# Approximate values from a learned model (not first-principles results)

Compound, Symmetry, System, Theory, Result
LaAs(PO₄)₂, C2, temperature: 300 K, ML-r2SCAN+U, isotopically pure lattice thermal conductivity 1.73 W/(m K)
SiPo2, P21/c, temperature: 300, ML-r2SCAN, "isotropic average of the lattice thermal conductivity tensor at 300 K without isotopic disorder (phonon Boltzmann equation, r2SCAN meta-GGA) 0.81 W/(m K)"
NaGaSb2, P21/c, at 300 K, ML-r2SCAN+rVV10, isotopically pure lattice thermal conductivity 1.27 W/(m K)
FeTi₂O₂(VO₄)₂, P2₁/c, temperature: 300 K, ML-r2SCAN+U, isotopically pure lattice thermal conductivity 3.7 W/(m K)
C12H12N2O4, P-1, -, ML-r2SCAN, "isotropic average of the lattice thermal conductivity tensor at 300 K without isotopic disorder (phonon Boltzmann equation, r2SCAN meta-GGA) 1.88 W/(m K)"
sodium indium sulfide NaIn₅S₈, F4̄3m, temperature: 300 K, ML-r2SCAN, isotopically pure lattice thermal conductivity 2.34 W/(m K)
thallium tin oxide Tl₂SnO₃, Pnma, -, ML-r2SCAN, "isotropic average of the lattice thermal conductivity tensor at 300 K without isotopic disorder (phonon Boltzmann equation, r2SCAN meta-GGA) 1.52 W/(m K)"
Gd₃Sb₇RhCl₃O₁₆, Pba2, temperature: 300 K, ML-r2SCAN, isotopically pure lattice thermal conductivity 1.61 W/(m K)